Estimates, from a fitted model

For each compound: ML-estimated volume per atom [Å³ per atom]; ML-estimated formation enthalpy [eV atom⁻¹]
LiTlSi2O6 is 11.59 -2.46
TaNiS [Cmcm] is 14.34 -0.71
SrPdSb is 26.5 -0.96
Cs₃Al₆BrO₁₀ is 17.61 -3.06
GdAgPd is 20.4 -0.58
FeH7Ge3NO6 is 11.08 -0.98
Cu₂V₄Te₂H₂O₁₇ is 12.15 -1.73
AgH₁₀C₄IN₂ is 11.37 -0.06
La₂Rh₃Cu₉P₇ is 14.74 -0.62
FeHg3ClO4 is 16.26 -0.92
Al₂Ag₂GeSe₆ is 24.2 -0.63
CeMnV0.08P0.92O is 16.90 -2.17
SbPS₃.₈Te₀.₂ is 25.0 -0.27
As₂Sr is 25.9 -0.82
Pr0.1Nd0.9Bi is 33.2 -1.14
N₂H₁₄ZnAl₆O₂S₄ [P1̄] is 13.49 -0.83
RbNd2TaO6 is 15.63 -3.33
OsCoPO is 11.51 -0.85
Tb₂DyMn₄ [I4/mmm] is 20.4 -0.13
DyAl2Ni is 17.71 -0.64
Ag₈B₂K₃MgO₃₆S₆ [R3̄] is 14.53 -1.22
Sr₂Co₁₂P₇ is 12.75 -0.68
Tl₂CCl₃ is 26.8 -0.65
CoI₀.₇Br₀.₃Cs₂O₂ is 29.5 -1.59